Machine-learning estimates, not calculations

With estimated r2SCAN+rVV10, we obtain for rhombohedral RbTbSe₂(101̄1) with an orthorhombic CrB(111) overlayer (remark: this method failed a lab check: work of separation) a work of separation of 0.85 J/m2.
Calculations on tetragonal Ti₅Te₄(110) with a bcc V(100) overlayer with estimated r2SCAN+rVV10 yield a work of separation of 2.24 J/m2.
Calculations on hexagonal BaAg₅(112̄1) with a tetragonal NbAs(001) overlayer with estimated r2SCAN+rVV10 yield a work of separation of 2.31 J/m2.
Calculations on α-Cr₂O₃(011̄2) with a TiSi2-type RuAl₂(101) overlayer with estimated r2SCAN+rVV10 yield a work of separation of 2.33 J/m2.